Approximate values: calculated results with some random noise added.

According to approximate r²SCAN with HSE06 band edges, the p-SBH for a La2Sb contact on AlN(10-10) (remark: this method failed its lab check) equals 3.48 eV.
The table lists the approximate r2SCAN meta-GGA formation energy of a vacancy for Ru migration by the vacancy mechanism in Rh (Fm-3m, fcc, on Rh's site, paired with a vacancy of Rh) as about 1.5 eV.
The approximate HSE06 hybrid DFT prediction for the interfacial interstitial energy relative to the main interface site of interstitial copper at the interface of GaAs grown on (001)-oriented germanium (1.55×10¹⁴ cm⁻²) (remark: another sort of site lies lower) is 0.02 eV.
Using approximate r2SCAN meta-GGA, we find that the ΔG_seg at grain boundaries for barium in molybdenum at 650 K is -2.39 eV.
Method: approximate HSE06 hybrid DFT; property: (+4/+2) charge transition level below the CBM; structure: a V_O-V_O pair in rhombohedral perovskite lanthanum aluminate; value: about 1.53 eV.
For a P_Si-Si_i pair in diamond cubic silicon (No. 227) (remark: P_Si–Si_i(0) has rearranged away from the named sites), the binding energy (neutral defects, positive = bound) at the approximate HSE06 hybrid DFT level of theory is 0.70 eV.
The migration energy along at least the [1 0 0] direction for vacancy-mediated chlorine diffusion on the sulfur sublattice in bulk 2H-tungsten disulfide (No. 194, +1 charge state) (remark: At the highest saddle the closed shell isn't the lowest electronic state), according to approximate HSE06 hybrid DFT, is about 2.90 eV.
The approximate r²SCAN+rVV10 work of separation W_sep for Cu3Au(111) on Ni2Si(100) (Co2Si structure) is about 3.30 J/m2.
Method: approximate r²SCAN+rVV10 with HSE06 band edges; property: conduction band offset (Sr4P2O relative to AlGa3N4); structure: a tetragonal Sr4P2O(001)/monoclinic AlGa3N4(010) [wurtzite (11-20)] junction; value: -0.1 eV.
In the case of a-Ti0.62(Si,Ge)0.38/Si0.5Ge0.5 contact sample #2 with Si-site Sb (plane 2, site #3, neighbors 1 × Ti, 2 × Ge, 2 × Si), the segregation energy E_seg from the bulk from approximate r²SCAN (VASP, relaxed) is about -1.59 eV.
For reference, the approximate r2SCAN meta-GGA maximum saddle-point energy of jumps in which the solute moves for vacancy-mediated nitrogen diffusion on the oxygen sublattice in zircon-type ZrSiO4 (No. 141, +1 charge state) (remark: In r2SCAN a form with the empty site further from the guest, or the host further rearranged, lies up to 0.5 eV below the lowest compact form; The r2SCAN search in 96 sites also met a path whose top is at only about 1.8 eV) is about 1.9 eV.
Going by approximate HSE06 hybrid DFT, the metastable (0/−1) charge transition level below the CBM for the Si_N defect in β-silicon nitride should be 3.16 eV.
For a system consisting of B_Ge or B_Si at the interface between Si and the Si0.75Ge0.25(001) substrate (1.66×10¹⁴ cm⁻²) (remark: the alloy is an ordered stand-in), the approximate r2SCAN meta-GGA E(impurity at interface) − E(impurity in bulk Si) is -0.10 eV.
For Fm-3m KCl(100) on I4/mmm CaO2(001), we find the approximate r²SCAN+rVV10 with HSE06 band edges conduction band offset (KCl relative to CaO2) to be about 0.19 eV.
Method: approximate r2SCAN meta-GGA; property: E_b (solute–vacancy, positive = attractive); structure: vacancy-mediated nickel diffusion on the tungsten sublattice in bcc tungsten (No. 229); value: about 0.22 eV.
Approximate r2SCAN meta-GGA puts the metastable (+3/+2) charge transition level above the VBM for an Al_Hf-N_O pair in monoclinic ordered Hf0.5Zr0.5O2 (No. 7, ordered mixed crystal) at 1.65 eV.
The value we adopt for the approximate r2SCAN meta-GGA energy at the As site in bulk In0.5Al0.5As relative to the main interface site of Sb substituting for As at the In0.5Al0.5As/In0.5Ga0.5As(001) heterointerface (1.44×10¹⁴ cm⁻²) is 0.1 eV.
Modelling a Ti_In-V_In pair in bixbyite indium oxide (No. 206) (remark: the host may rearrange around Ti_In–v_In(+1)) with approximate HSE06 hybrid DFT, one finds that the metastable (+1/0) charge transition level above the VBM is 2.14 eV.
